# Properties predicted by machine learning for possibly hypothetical materials (not first-principles results)

Calculations on ZnTa4Ir5 in P4/mmm with ML-DFT-r2SCAN yield an absorption of a small sphere in water (700 to 1350 nm) of 7.88 μm²/μm³. With ML-DFT-r2SCAN, we obtain for Fe<sub>6</sub>RhGa in Pm-3 an absorption of a small sphere in water (700 to 1350 nm) of 4.18 μm²/μm³.